Predictions of a model fitted to DFT for known or invented materials

ML-r²SCAN predicts that Ag2Sn [I4/mmm] has a shear modulus of 17.0 GPa.
ML-r²SCAN gives Co10Fe2InSb12As4 [C2/m, #12] a shear modulus of 79 GPa.
ML-r²SCAN gives ONi2Ga4 [I4/mmm] a shear modulus of 54 GPa.
ML-r²SCAN+U gives FeCu2Ni4Ir2O15 [Pm] a shear modulus of 75 GPa.
ML-r²SCAN predicts that NiAl3Ru4Sb8O24 [R-3, #148] has a shear modulus of 54 GPa.
ML-r²SCAN predicts that lanthanum palladium telluride (La2PdTe) [Cmcm, #63] has a shear modulus of 21.7 GPa.
ML-r²SCAN gives Sr2Cu3AuSn4 [P-4m2] a shear modulus of 25.4 GPa.
ML-r²SCAN+rVV10 gives the Na-Rh-Bi compound NaRhBi [I4/mmm, #139] a shear modulus of 20.1 GPa.
ML-r²SCAN predicts that RuOsTe4 [P2/m] has a shear modulus of 84 GPa.
ML-r²SCAN predicts that cesium aluminum selenide (Cs3Al12Se20) [Pmn21, #31] has a shear modulus of 13.4 GPa.
ML-r²SCAN gives manganese iron zinc germanide (Mn2Fe3Zn6Ge) [Immm, #71] a shear modulus of 54 GPa.
ML-r²SCAN predicts that barium cobalt telluride (BaCoTe3) [P21/c, #14] has a shear modulus of 14.5 GPa.
ML-r²SCAN+U predicts that PbCo2H3P3O9 [Cm, #8] has a shear modulus of 33.1 GPa.
ML-r²SCAN gives O3Rh4PdAgIn3 [Immm] a shear modulus of 52 GPa.
ML-r²SCAN gives lithium molybdenum nitride (Li3MoN3) [Cc, #9] a shear modulus of 48.7 GPa.
ML-r²SCAN predicts that BaTaO6As [P21/c, #14] has a shear modulus of 33.4 GPa.